Throughout this document, values are a machine-learned model's estimates of what the named functional would produce, not calculations or measurements. Some random noise has been added.

The surrogate HSE06 value of the binding energy (positive if they attract) (between neutral defects) for Ti on Ga's site next to interstitial Zr in CuAu-I ordered InGaAs2 (P-4m2, an ordered alloy) is 0.9 eV.
Entry for a Si–vacancy defect pair (Si_As–V_As) in cubic BAs (F-43m): surrogate HSE06 binding energy Eb (> 0 is attractive) for neutral pair from neutral constituents = 1.0 eV.
Entry for interstitial H next to interstitial vanadium in α-Al2O3 (R-3c): surrogate HSE06 binding energy of the complex (neutral defects, positive = bound) = 1.6 eV.
Checked the surrogate HSE06 complex binding energy (positive if bound) for neutral pair from neutral constituents for the chromium–magnesium complex (CrCa–MgCa) in CaF2 (calcium difluoride) (Fm-3m) and got 1.2 eV.
[surrogate HSE06] The pairing energy (neutral defects, positive if bound) for the (Co_i–Ti_i) defect complex in cubic In2O3 is 1.7 eV.
Within the surrogate HSE06 approximation, the binding energy (positive if they attract) (between neutral defects) for a P substitutional on S adjacent to the Fe interstitial in molybdenite (MoS2) (No. 194) takes the value about 1.6 eV.
For Li on Zn's site next to interstitial Li in zinc-blende ZnS (F-43m), surrogate HSE06 gives the binding energy (positive if they attract) (between neutral defects) as 3.57 eV.
What does surrogate HSE06 give for the binding energy E_b (isolated defects minus complex) for neutral defects of the (Ni(i) + Pd(i)) complex in zinc-blende GaAs? 0.6 eV.
For the Cu-Ru pair (Cu_Ge–Ruᵢ) in α-quartz GeO₂, the E_bind (neutral defects, positive = bound) expected from surrogate HSE06 is 5.85 eV.
The surrogate HSE06 result for the complex binding energy (neutral defects, positive if bound) of vanadium on the Hf site paired with Re on the Si site in hafnium(IV) silicate (I4₁/amd, No. 141) is 6.2 eV.
The surrogate HSE06 result for the E_bind for neutral defects (> 0 is attractive) of a hydrogen–sulfur defect pair (Hᵢ–Sᵢ) in cuprite (copper(I) oxide) is 2.43 eV.
We consider a Be dopant on a Ge site neighboring the W interstitial (Be_Ge–W_i) in α-quartz GeO2, for which the surrogate HSE06 E_b for neutral defects (energy cost of separating the pair) is 6.6 eV.
Turning to a single Pd adatom adjacent to the C_S substitutional defect in WS2 monolayer, the surrogate HSE06 binding energy (neutral pair relative to its separate neutral parts, positive if bound) amounts to 2.84 eV.
For reference, the surrogate HSE06 binding energy of the complex (neutral defects, positive if bound) for a substitutional gold impurity at the cerium site next to an interstitial ruthenium atom in ceria (CeO2) is 4.2 eV.
The surrogate HSE06 prediction for the binding energy (positive if they attract) (between neutral defects) of a zinc–vacancy defect pair (Zn_W–V_W) in 2H-tungsten disulfide is 0.2 eV.
In surrogate HSE06, the binding energy (positive if they attract) (between neutral defects) associated with a pair made of cobalt incorporated on the titanium sublattice and a vanadium interstitial defect in tetragonal TiSrO3 (I4/mcm, tetragonal) is 4.73 eV.
Method: surrogate HSE06; property: complex binding energy (neutral pair from neutral constituents, isolated defects minus complex); structure: Ge_Be–V_Be in wurtzite BeO (P63mc); value: 7.6 eV.
